Approximate values from a learned model for materials that may not exist.

Sc₅Si₃–β-Ga₂O₃(001) interface
functional: ML-DFT (r2SCAN)
interface energy: -3.55 J/m²

Hf₃Ge₂–GaSb(100) interface
functional: ML-DFT (r2SCAN)
interface energy: 0.71 J/m²

Ni₂In–6H-SiC(0001) interface
functional: ML-DFT (r2SCAN)
interface energy: 0.71 J/m²

YAu–InAs(110) interface
functional: ML-DFT (r2SCAN)
interface energy: -0.58 J/m²

Y₃Si₅–InP(100) interface
functional: ML-DFT (r2SCAN)
interface energy: -0.08 J/m²

Ni3Sn4 on Si(110), with segregated Sn
functional: ML-DFT (r2SCAN)
interface energy: 0.73 J/m²

Ru–GaN(0001̄) interface
functional: ML-DFT (r2SCAN)
interface energy: 2.30 J/m²

Hf3Rh5 on CdS(000-1)
functional: ML-DFT (r2SCAN)
interface energy: 0.46 J/m²